| compound | space group | case | theory | remark | ionisation energy [eV] |
|---|---|---|---|---|---|
| B2H10CdCl4N2 | P21/c | (100) surface, from the bulk band edges | ML-HSE06 hybrid DFT | - | 8.1 |
| ZnY<sub>2</sub>SnS<sub>5</sub>(001) slab | No. 6 | from the bulk band edges | ML-r2SCAN meta-GGA | - | 5.3 |
| SiSe<sub>2</sub>(310) slab | No. 217 | from the bulk band edges | ML-r2SCAN+rVV10 | - | 6.7 |
| layered perovskite Ti<sub>2</sub>La<sub>2</sub>O<sub>7</sub>(101) slab | No. 4 | from the bulk band edges | ML-HSE06 hybrid DFT | - | 7.0 |
| Zn<sub>10</sub>GeSb<sub>2</sub>P<sub>6</sub>(100) slab | No. 10 | from the bulk band edges | ML-HSE06 hybrid DFT | - | 4.8 |
| P<sub>2</sub>O<sub>5</sub>(111) slab | No. 15 | from the bulk band edges | ML-HSE06 hybrid DFT | - | 9.8 |
| K<sub>2</sub>Ge<sub>4</sub>Sb<sub>7</sub>Se<sub>23</sub>(1-11) slab | No. 2 | from the bulk band edges | ML-HSE06 hybrid DFT | - | 5.6 |
| CuNaRbSi<sub>4</sub>O<sub>10</sub>(001) slab | No. 2 | from the bulk band edges | ML-HSE06 hybrid DFT | - | 7.1 |
| CaRb<sub>4</sub>F<sub>6</sub>(0001) slab | No. 167 | from the bulk band edges | ML-r2SCAN+rVV10 | - | 6.4 |
| HoSeF(001) slab | No. 129 | from the bulk band edges | ML-HSE06 hybrid DFT | 4f levels left out | 6.8 |
| NiOsF6 | R-3 | (0001) surface, from the bulk band edges | ML-HSE06 hybrid DFT | - | 8.8 |
| Bi2Ti4O11 | C2/m | (010) surface, from the bulk band edges | ML-HSE06 hybrid DFT | - | 6.8 |
| Ta<sub>3</sub>IrO<sub>9</sub>(010) slab | No. 2 | from the bulk band edges | ML-r2SCAN meta-GGA | - | 5.9 |
| Ra3NiSb2O9 | P63/mmc | (0001) surface, from the bulk band edges | ML-HSE06 hybrid DFT | - | 5.7 |
| C4H6Fe2O6 | P21/c | (010) surface, from the bulk band edges | ML-HSE06 hybrid DFT | - | 5.4 |
| RaRe2O8 | C2/m | (110) surface, from the bulk band edges | ML-HSE06 hybrid DFT | - | 9.1 |
| CsCuF3 | C2221 | (001) surface, from the bulk band edges | ML-HSE06 hybrid DFT | - | 7.2 |
| TmNaS<sub>2</sub>(10-11) slab | No. 166 | from the bulk band edges | ML-r2SCAN meta-GGA | 4f levels left out | 5.4 |
| Au<sub>4</sub>FeGaBr<sub>2</sub>O<sub>8</sub>(102) slab | No. 123 | from the bulk band edges | ML-r2SCAN meta-GGA | - | 6.5 |
| PdSiF6 | R-3 | (11-20) surface, from the bulk band edges | ML-HSE06 hybrid DFT | - | 10.6 |
| BaBi<sub>2</sub>O<sub>4</sub>(001) slab | No. 82 | from the bulk band edges | ML-r2SCAN meta-GGA | - | 4.7 |
| Ba6YN5 | P63/mcm | (10-11) surface, from the bulk band edges | ML-HSE06 hybrid DFT | - | 2.0 |
| BaLiBO<sub>3</sub>(100) slab | No. 14 | from the bulk band edges | ML-HSE06 hybrid DFT | - | 6.2 |
| Y<sub>2</sub>Te<sub>3</sub>(001) slab | No. 12 | from the bulk band edges | ML-HSE06 hybrid DFT | - | 5.1 |